Calculated results with some random noise added

An O–O defect pair (Oᵢ–Oᵢ) in monoclinic hafnium dioxide [P2₁/c, monoclinic] was studied in approximate HSE06 (remark: O_i–O_i(0) is lower with its parts further apart), where its association energy for neutral pair from neutral constituents (energy released on pairing) equals 0.29 eV.